Estimates for ideal, clean interfaces

ML-estimated r²SCAN+rVV10 predicts that Pca21 ZrO2(100) on I41/a CaMoO4(001) has an ideal work of separation of 2.2 J m⁻².

ML-estimated r²SCAN+rVV10 predicts that a film of CaMg₂Bi₂(101̄1) (P3̄m1) on CdF₂(110) (Fm3̄m) has an ideal work of separation of 1.3 J m⁻².

ML-estimated r²SCAN+rVV10 gives a film of HfSi(110) (Pnma) on TaN(101̄1) (P6̄2m) an ideal work of separation of 3.1 J m⁻².

ML-estimated r²SCAN+rVV10 predicts that a film of PdHg(101) (P4/mmm) on Cs(100) (Im3̄m) has an ideal work of separation of 1 J m⁻².